Output of a DFT surrogate for possibly hypothetical materials (not simulated directly).

| crystal | theory | remark | effective gate work function φm,eff [eV] |
|---|---|---|---|
| crystalline Mo3Ta on amorphous HfO2 with 4.5 O/nm² between them | ML-DFT-r2SCAN | a learned potential made the glass; this method failed a lab check | 4.13 |
| crystalline Ti3Zn/Al2O3 stack, interfacial oxygen 2 nm⁻² | ML-DFT-r2SCAN | a learned potential made the glass; this method failed a lab check | 3.75 |
| crystalline Zr3Sc on amorphous HfO2 | ML-DFT-r2SCAN | a learned potential made the glass; this method failed a lab check | 3.51 |
| LaSr/Al2O3 stack, interfacial oxygen 2 nm⁻² | ML-DFT-r2SCAN | a learned potential made the glass; this method failed a lab check | 3.22 |
| crystalline SiTi/Al2O3 stack | ML-DFT-r2SCAN | a learned potential made the glass; this method failed a lab check | 3.99 |
| VPt/Al2O3 stack | ML-DFT-r2SCAN | a learned potential made the glass; this method failed a lab check | 4.52 |
| Mg3Pt/HfSiO4 stack | ML-DFT-r2SCAN | a learned potential made the glass; this method failed a lab check | 3.72 |
| CaMo/HfO2 stack | ML-DFT-r2SCAN | a learned potential made the glass; this method failed a lab check | 3.27 |
| LuPb/HfO2 stack | ML-DFT-r2SCAN | a learned potential made the glass; this method failed a lab check | 3.29 |
| crystalline ReZr/ZrO2 stack | ML-DFT-r2SCAN | a learned potential made the glass; this method failed a lab check | 3.60 |
| crystalline Mo3Sc/Al2O3 stack | ML-DFT-r2SCAN | a learned potential made the glass; this method failed a lab check | 3.86 |
| Ca3Nb/HfO2 stack | ML-DFT-r2SCAN | a learned potential made the glass; this method failed a lab check | 3.24 |